Neural-network predictions for known or invented materials (not simulated directly)

Calculations on Fm-3m KCl(110) on Fd-3m Ac2Si2O7(110) with ML-r²SCAN+rVV10 with HSE06 band edges yield a hole barrier from KCl into Ac₂Si₂O₇ of -1.23 eV.

Calculations on the tetragonal AgInTe₂(110)/cubic OsSi(110) heterointerface with ML-r²SCAN+rVV10 with HSE06 band edges yield a hole barrier from AgInTe₂ into OsSi of -0.71 eV.

With ML-r²SCAN+rVV10 with HSE06 band edges, we obtain for the tetragonal SnO(001)/tetragonal BaHfN₂(001) heterointerface a hole barrier from SnO into BaHfN₂ of -0.10 eV.

Calculations on the cubic TiNiSn(110)/tetragonal CaWO₄(001) heterointerface with ML-r²SCAN+rVV10 with HSE06 band edges yield a hole barrier from TiNiSn into CaWO₄ of 4.21 eV.

Calculations on the tetragonal Ba₂ZrO₄(001)/orthorhombic Te₂SO₇(010) heterointerface with ML-r²SCAN+rVV10 with HSE06 band edges yield a hole barrier from Ba₂ZrO₄ into Te₂SO₇ of 3.43 eV.

With ML-r²SCAN+rVV10 with HSE06 band edges, we obtain for the tetragonal AlGaAs₂(100) [zincblende (110)]/hexagonal InGaO₃(112̄0) heterointerface a hole barrier from AlGaAs₂ into InGaO₃ of 2.95 eV.

Calculations on the orthorhombic Tl₂BeF₄(100)/trigonal PtS₂(0001) heterointerface with ML-r²SCAN+rVV10 with HSE06 band edges yield a hole barrier from Tl₂BeF₄ into PtS₂ of -1.09 eV.

With ML-r²SCAN+rVV10 with HSE06 band edges, we obtain for the tetragonal CuAlS₂(101)/rhombohedral B₆P(101̄1) heterointerface a hole barrier from CuAlS₂ into B₆P of 0.19 eV.

Calculations on the cubic BAs(111)B/orthorhombic PdP₂O₆(210) heterointerface with ML-r²SCAN+rVV10 with HSE06 band edges yield a hole barrier from BAs into PdP₂O₆ of 1.43 eV.

Calculations on the orthorhombic MoO₃(100)/hexagonal MoSe₂(0001) heterointerface with ML-r²SCAN+rVV10 with HSE06 band edges yield a hole barrier from MoO₃ into MoSe₂ of -2.73 eV.

With ML-r²SCAN+rVV10 with HSE06 band edges, we obtain for Fm-3m ThO2(111) on I41/a AgTcO4(001) a hole barrier from ThO₂ into AgTcO₄ of 0.30 eV.

Calculations on the rhombohedral Ca₂PI(0001)/cubic BaSnO₃(100) heterointerface with ML-r²SCAN+rVV10 with HSE06 band edges yield a hole barrier from Ca₂PI into BaSnO₃ of 0.72 eV.